Values estimated by a neural network for known or invented materials (not first-principles results):

* La2 Li3 Na9 Sb6 [No. 2]: ML-HSE06 high-frequency relative permittivity 9.0
* Mn1 Nb2 S4 [No. 58], (130) face, from the bulk band edges: ML-r2SCAN ionization potential 4.71 eV